These calculated values have been blurred a little, so none is exact

1. h-BN in P6₃/mmc, Al–N defect pair (AlB–NB): approximate HSE06 transition level above valence band (+2/+1) 0.68 eV
2. diamond cubic Si in Fd-3m, Sn on Si's site next to interstitial Cl: approximate HSE06 (remark: Sn_Si–Cl_i(+1) is lower with its parts further apart) binding energy (positive if they attract) (Sn_Si(0) + Cl_i(+1) → Sn_Si–Cl_i(+1)) -0.13 eV